crystal & symmetry & functional & effective mass of electrons [m_0] \\
\hline
Ag1 Hg1 Na1 S2 & Pna21, orthorhombic & ML-r2SCAN+rVV10 & 0.273 \\
ordered Na0.5K1.5S & P-4m2, tetragonal & ML-r2SCAN+rVV10 & 0.36 \\
NaTeO2Cl & P21/m & ML-DFT (r2SCAN) & 0.94 \\
Cu2 Ge1 O5 & Amm2, orthorhombic & ML-DFT (r2SCAN) & 1.91 \\